Estimates for ideal, clean interfaces

We ran surrogate r2SCAN+rVV10 on TaMoN(001) on Cu₃NbS₄(110) (remark: this method failed a lab check: work of separation) and found that its work of separation is 1.02 J/m².
We ran surrogate r2SCAN+rVV10 on NiAl(110) on AlInP₂(112) [zincblende (110)] (remark: this method failed a lab check: work of separation) and found that its work of separation is 1.57 J/m².